| Crystal | Space group | Theory | Remark | Result |
|---|---|---|---|---|
| ZnCdSe (Zn fraction 0.4375)/ZnCdSe (Zn fraction 0.3125) on a (001) GaSb substrate | - | ML-HSE06+SOC | this method failed a lab check | VBO (Zn$_{0.4375}$Cd$_{0.5625}$Se relative to Zn$_{0.3125}$Cd$_{0.6875}$Se) 0.03 eV |
| a-Ti$_{0.58}$Si$_{0.21}$La$_{0.21}$O$_{x}$ | - | ML-r²SCAN with HSE06's shift | a learned potential made the glass; this method failed a lab check | estimated optical band gap (Tauc) 4.31 eV |
| AlN(0001) with a TaMoN overlayer | - | ML-r²SCAN with HSE06 band edges | this method failed a lab check | n-type barrier height 2.77 eV |
| CuMgInTe$_{3}$ | C222, no. 21 | ML-r²SCAN+rVV10 | - | estimated energy gap 0.88 eV |